{"compound": "DyVO₄", "space_group": "P3", "method": "ML-r2SCAN meta-GGA", "remark": "without LO-TO splitting", "top zone-centre optical mode [cm⁻¹]": 908}
{"compound": "AuHfS2", "space_group": "P63/mmc", "method": "ML-r2SCAN meta-GGA", "remark": "without LO-TO splitting", "top zone-centre optical mode [cm⁻¹]": 401}
{"compound": "BiMnO₂F", "space_group": "Cm", "method": "ML-r2SCAN+rVV10", "remark": "without LO-TO splitting", "top zone-centre optical mode [cm⁻¹]": 565}
{"compound": "Na₂Cd₂AsP", "space_group": "P1̄", "method": "ML-r2SCAN meta-GGA", "remark": "without LO-TO splitting", "top zone-centre optical mode [cm⁻¹]": 265}
{"compound": "Hf₃Sc₂Ge₃C", "space_group": "P6/mmm", "method": "ML-r2SCAN meta-GGA", "remark": "without LO-TO splitting", "top zone-centre optical mode [cm⁻¹]": 665}
{"compound": "Ga₇SbSi₈O₂₈", "space_group": "P1", "method": "ML-PBE0", "remark": "without LO-TO splitting", "top zone-centre optical mode [cm⁻¹]": 1136}
{"compound": "Mg₁₄Sc₃Be₇Al₅O₃₃", "space_group": "P3̄m1", "method": "ML-r2SCAN meta-GGA", "remark": "without LO-TO splitting", "top zone-centre optical mode [cm⁻¹]": 933}
{"compound": "Ba₃Te₄O₁₁", "space_group": "P1̄", "method": "ML-r2SCAN meta-GGA", "remark": "without LO-TO splitting", "top zone-centre optical mode [cm⁻¹]": 785}
{"compound": "MnCd7Sn8Au16S32", "space_group": "Amm2", "method": "ML-r2SCAN meta-GGA", "remark": "without LO-TO splitting", "top zone-centre optical mode [cm⁻¹]": 370}
{"compound": "NaSr₂Ga₂AgF₁₂", "space_group": "P2₁/c", "method": "ML-r2SCAN+U", "remark": "without LO-TO splitting", "top zone-centre optical mode [cm⁻¹]": 560}
{"compound": "Al₂Cd₂Se₂S₃", "space_group": "I4₁md", "method": "ML-r2SCAN+rVV10", "remark": "without LO-TO splitting", "top zone-centre optical mode [cm⁻¹]": 495}
{"compound": "SrCaSn", "space_group": "P4/nmm", "method": "ML-r2SCAN meta-GGA", "remark": "without LO-TO splitting", "top zone-centre optical mode [cm⁻¹]": 199}